Predictions of a model fitted to DFT for possibly hypothetical materials:

ML-r²SCAN and r²SCAN+rVV10 run on AsPO4 (#62) finished: high-frequency polarizability α∞ = 8 Å³ per formula unit
ML-DFT (r2SCAN) run on Ag6Zn5Sn (#10) finished: highest plasma frequency ωp in any direction = 7.4 eV
ML-DFT (r2SCAN) run on Nb3V2Co (P-6m2) finished: imaginary part of the interband dielectric function at 1 eV = 61
ML-DFT (r2SCAN) run on La4Lu6PdO16 (#15) finished: estimated Eg^dir = 1.8 eV
ML-DFT (r2SCAN) run on Zr4Nb7GeSb2N2 (#194) finished: E_coh (SOC) = 6.1 eV atom⁻¹
ML-DFT (r2SCAN) run on Zn3Ga4Ni10Ag3 (#127) finished: imaginary part of the interband dielectric function at 1.5 eV = 21
ML-r²SCAN+U run on NaCaZn2(HTaO4)2(TaO4) (#15), at 300 K finished: phonon frequency below which 90% of the heat is carried = 199 1/cm
ML-DFT (r2SCAN) run on TmCuB4 (#139) finished: solar absorptance of an opaque sample = 48 %
ML-DFT (r2SCAN) run on TbAgS2 (P21/c) finished: electron polaron coupling constant α = 1.0
ML-r²SCAN+SOC run on In(TeO3)Br (#14) finished: spin-splitting energy ΔE (VB) = 0.0 meV
ML-DFT (r2SCAN) run on CaZn4Sn (#216) finished: optical dielectric constant (real part, 633 nm) = -35
ML-DFT (r2SCAN) run on Ba2PbSF6 (#9) finished: F_vib including zero-point energy at 600 K = -157 meV atom⁻¹